# Machine-learning estimates for known or invented materials (not first-principles results)

Crystal  Method  Remark  Estimated E<sub>Tauc</sub> [eV]
a-SnO<sub>1.556</sub>N<sub>0.296</sub>  ML-r2SCAN with HSE06's shift  a learned potential made the glass; this method failed a lab check  2.1
a-Sn<sub>11</sub>Ge<sub>34</sub>Sb<sub>15</sub>Se<sub>40</sub>  ML-r2SCAN with HSE06's shift  a learned potential made the glass; this method failed a lab check  0.5
amorphous 82.4HfO<sub>2</sub>·14.1K<sub>2</sub>O·3.5Ta<sub>2</sub>O<sub>5</sub>  ML-r2SCAN with HSE06's shift  a learned potential made the glass; this method failed a lab check  5.3
a-(SiO<sub>2</sub>)<sub>0.53</sub>(ZrO<sub>2</sub>)<sub>0.47</sub>  ML-r2SCAN with HSE06's shift  a learned potential made the glass; this method failed a lab check  5.6
a-Zr<sub>0.85</sub>Al<sub>0.15</sub>O<sub>1.086</sub>N<sub>0.559</sub>  ML-r2SCAN with HSE06's shift  a learned potential made the glass; this method failed a lab check  3.4
amorphous Hf49Si29Ba22 oxide  ML-r2SCAN with HSE06's shift  a learned potential made the glass; this method failed a lab check  5.8
amorphous Ni50Al30Si20 oxide  ML-r2SCAN with HSE06's shift  a learned potential made the glass; this method failed a lab check  4.5
amorphous Ge26Sb13Nb57S4  ML-r2SCAN with HSE06's shift  a learned potential made the glass; this method failed a lab check  2.5
amorphous Sn14Si86  ML-r2SCAN with HSE06's shift  a learned potential made the glass; this method failed a lab check  1.0
amorphous 91.9SiO<sub>2</sub>·8.1K<sub>2</sub>O  ML-r2SCAN with HSE06's shift  a learned potential made the glass; this method failed a lab check  7.0
amorphous 44Bi<sub>2</sub>O<sub>3</sub>·40Nb<sub>2</sub>O<sub>5</sub>·16P<sub>2</sub>O<sub>5</sub>  ML-r2SCAN with HSE06's shift  a learned potential made the glass; this method failed a lab check  3.9
amorphous 56.5TiO<sub>2</sub>·38.7GeO<sub>2</sub>·4.7Al<sub>2</sub>O<sub>3</sub>  ML-r2SCAN with HSE06's shift  a learned potential made the glass; this method failed a lab check  4.3
amorphous Al58Si38Hf4 oxynitride with 25% N  ML-r2SCAN with HSE06's shift  a learned potential made the glass; this method failed a lab check  5.2
a-Ge<sub>4</sub>Sb<sub>20</sub>Te<sub>76</sub>  ML-r2SCAN with HSE06's shift  a learned potential made the glass; this method failed a lab check  0.5
amorphous 35.5Al<sub>2</sub>O<sub>3</sub>·32.6MgO·25.5HfO<sub>2</sub>·6.4Y<sub>2</sub>O<sub>3</sub>  ML-r2SCAN with HSE06's shift  a learned potential made the glass; this method failed a lab check  5.7
a-Ge<sub>25</sub>Sb<sub>10</sub>Se<sub>30</sub>S<sub>35</sub>  ML-r2SCAN with HSE06's shift  a learned potential made the glass; this method failed a lab check  1.9
a-Si<sub>7</sub>Te<sub>24</sub>Se<sub>10</sub>S<sub>59</sub>  ML-r2SCAN with HSE06's shift  a learned potential made the glass; this method failed a lab check  1.2
a-In<sub>9</sub>As<sub>49</sub>Se<sub>42</sub>  ML-r2SCAN with HSE06's shift  a learned potential made the glass; this method failed a lab check  1.2
amorphous Ti62Hf20Zr18 oxide  ML-r2SCAN with HSE06's shift  a learned potential made the glass; this method failed a lab check  4.1
amorphous Y16Ge16Se68  ML-r2SCAN with HSE06's shift  a learned potential made the glass; this method failed a lab check  1.9
amorphous Ta32Nb26Ti24Hf18 oxide  ML-r2SCAN with HSE06's shift  a learned potential made the glass; this method failed a lab check  4.3
a-Ge<sub>18</sub>Si<sub>16</sub>Te<sub>66</sub>  ML-r2SCAN with HSE06's shift  a learned potential made the glass; this method failed a lab check  0.7
a-Ag<sub>20</sub>Si<sub>36</sub>S<sub>44</sub>  ML-r2SCAN with HSE06's shift  a learned potential made the glass; this method failed a lab check  1.7
amorphous Sr84Ba16 oxynitride with 22% N  ML-r2SCAN with HSE06's shift  a learned potential made the glass; this method failed a lab check  2.4